ML-r²SCAN+U predicts that BaGeF<sub>4</sub> (Cmc2<sub>1</sub>) (remark: without LO-TO splitting) has a highest phonon wavenumber at q = 0 (without LO–TO splitting) of 502 cm-1.
an ML model of the study of a defect (r²SCAN, against HSE06's band edges) gives a P dopant on an O site (P<sub>O</sub>) in SrGa<sub>2</sub>O<sub>4</sub> (strontium gallium oxide) (P2<sub>1</sub>/c) (remark: further charges may be stable) a defect formation energy for a midgap Fermi level, minimized over the allowed atomic chemical potentials of 2.4 eV.
ML-r²SCAN gives a dilute Pd solute in Ru (P63/mmc) an impurity solution energy relative to its pure element of 0.7 eV.
ML-r²SCAN predicts that MgCu9Au4 (P-1) has a bulk resistivity at room temperature of 5 uOhm cm.
ML-r²SCAN+rVV10 gives non-crystalline Si0.194B0.151C0.656:H (7 at.% H, 2.002 g/cm3) (remark: a learned potential made the glass) a Young modulus of 157 GPa.
ML-r²SCAN+rVV10 with HSE06 band edges gives osmium(10-10)/1L-PtTe<sub>2</sub> (remark: this method failed a lab check) an n-type Schottky barrier of 1.1 eV.
ML-r²SCAN with HSE06's shift gives amorphous Si<sub>0.89</sub>Te<sub>0.11</sub>O<sub>1.15</sub>N<sub>0.57</sub> (remark: a learned potential made the glass; this method failed a lab check) a predicted E<sub>g</sub> (Tauc) of 4.1 eV.
ML-r²SCAN gives a neutral Mg vacancy in Mg2NiAu4 (I4/mmm) (Mg-rich) a defect formation enthalpy ΔH<sub>f</sub> of 2.0 eV.